# A fitted model's guesses for real and hypothetical materials (not simulated directly)

Compound; Symmetry; System; Functional; Remark; Result
1L-α-In2Se3 (octahedral In down)/NbN(100); -; -; ML-r2SCAN+rVV10 with HSE06 band edges; this method failed a lab check; electron Schottky barrier -0.4 eV
strontium nickel oxide Sr4NiO5; P-3m1; (0001) face; ML-r2SCAN+U+rVV10; -; E_surf 0.8 J/m²
gadolinium yttrium tantalum oxide Gd3YTa12O36; Cm; -; ML-r2SCAN; -; predicted band gap Eg 3.8 eV
ordered Hg0.5Cd0.5Te; P-4m2; interstitial Ag atom; an ML model of the study of a defect (r2SCAN+rVV10, against HSE06's band edges); further charges may be stable; defect formation energy E_f (EF at midgap, most favorable chemical potentials) 0.4 eV
BL CrSbS4; -; -; ML-r2SCAN+rVV10; this method failed a lab check; interfacial work of separation 0.27 J/m²
BaSi4O9; P321; V on Si's site; ML-r2SCAN with HSE06 band edges; further charges may be stable; transition level ε(0/+) measured from the VBM 2.6 eV
barium tetrafluoroborate; C2/m; interstitial H atom, in the growth that favours it most; ML-r2SCAN with HSE06 band edges; further charges may be stable; ΔHf (EF = E_VBM + Eg/2) 1.4 eV
PdSi(101) contact to SbI3(0001); -; -; ML-r2SCAN+rVV10 with HSE06 band edges; this method failed a lab check; electron Schottky barrier 0.4 eV
FeAl2Ag2; P-43m; -; ML-r2SCAN; -; B0 106 GPa
La2SiO5(100) grown on Sr2NBr(10-14); -; -; ML-r2SCAN+rVV10; this method failed a lab check; separation work 0.9 J/m²
barium bismuth telluride Ba7Bi2Te4; P1; -; ML-r2SCAN+rVV10; without LO-TO splitting; top zone-centre optical mode 122 cm-1
AgLiO2; P63/mmc; (11-20) surface; ML-r2SCAN+rVV10; -; valence band maximum below the vacuum level 5.9 eV